Surrogate-model predictions

With estimated r2SCAN, we obtain for As on interstitial sites with charge +1 in YF3 (Pnma) (orthorhombic) a migration enthalpy of 1 eV.
Calculations on interstitial Ta diffusion in In2O3 (Ia-3) (bixbyite, charge +3) with ML-estimated HSE06 yield a migration barrier of 1.87 eV.
With surrogate r2SCAN, we obtain for Y(i) [+1] in wurtzite AlN a migration barrier of 1.57 eV.
With ML-r2SCAN, we obtain for Mn migration by the vacancy mechanism in ZnO (P63mc) (wurtzite, on Zn's site, paired with a vacancy of Zn, charge 0) a migration energy of 1.39 eV.
With surrogate HSE06, we obtain for S migration by the interstitial mechanism in GaP (F-43m) (zinc-blende, charge +1) an activation energy for migration of 1.28 eV.
Calculations on Mo_int in charge state +3 in Si2N2O (Cmc21) (orthorhombic) with estimated r2SCAN yield a rate-limiting migration barrier of 0.9 eV.
With ML-predicted r2SCAN, we obtain for vacancy-mediated Cl_As (V_As partner) in charge state -1 in AlAs (zinc-blende) a long-range migration barrier of 2.77 eV.
With ML-HSE06, we obtain for Zn(C) diffusing via V(C) [+2] in 4H-SiC a migration barrier of 4.62 eV.
With ML-estimated r2SCAN, we obtain for the interstitial Mn atom with charge +3 in MgO (rock-salt) an activation energy for migration of 0.87 eV.
Calculations on Bi_i, q = +3 in tetragonal ZrO2 with surrogate r2SCAN yield an energy barrier for diffusion (excluding formation) of 1.93 eV.
With ML-predicted r2SCAN, we obtain for the I_O-V_O pair with charge +1 in α-quartz SiO2 a hopping barrier for long-range diffusion of 4.69 eV.
With ML-predicted r2SCAN, we obtain for Ca(Ta) diffusing via V(Ta) in WC-type TaN a migration barrier of 3.81 eV.
With estimated r2SCAN, we obtain for Ti substituting Si and migrating via a Si vacancy [0] in Si (Fd-3m) (diamond-cubic) a migration enthalpy of 1.84 eV.
Calculations on interstitial Se diffusion in TiO2 (P42/mnm) (rutile, charge +4) with ML-r2SCAN yield an activation energy for migration of 1.37 eV.
Calculations on Ni migration by the interstitial mechanism in MoS2 (P63/mmc) (bulk 2H, charge +2) with ML-r2SCAN yield a migration barrier of 1.09 eV.
Calculations on migration of interstitial hydrogen in LaAlO3 (R-3c) (rhombohedral, charge +1) with ML-r2SCAN yield a diffusion barrier of 0.51 eV.
Calculations on F(O) diffusing via V(O), q = +3 in SrTiO3 (tetragonal) with ML-predicted r2SCAN yield a migration barrier of 0.88 eV.
With ML-predicted r2SCAN, we obtain for interstitially diffusing Fe carrying total charge +3 in YOF (R-3m) (rhombohedral) a migration barrier of 2.24 eV.
Calculations on As migration by the interstitial mechanism in InGaZnO4 (P2/m) (ordered crystalline, charge +5) with ML-predicted r2SCAN yield an activation energy for migration of 1.96 eV.
With estimated HSE06, we obtain for diffusing Mn interstitials, q = 0 in HfZrO4 (Pc) (ordered ferroelectric) a migration barrier of 1.69 eV.
Calculations on interstitially diffusing He, q = 0 in zinc-blende InP with ML-r2SCAN yield a hopping barrier for long-range diffusion of 0.87 eV.
Calculations on the +2 state of mobile interstitial Sn in La2O3 (P-3m1) (hexagonal) with ML-r2SCAN yield a long-range migration barrier of 1.23 eV.
Calculations on Lu_Sn with a neighbouring V_Sn [-5] in SnO2 (rutile) with surrogate r2SCAN yield a diffusion barrier of 3.03 eV.
With surrogate HSE06, we obtain for interstitial S carrying total charge 0 in bixbyite Sc2O3 an energy barrier for diffusion (excluding formation) of 1.46 eV.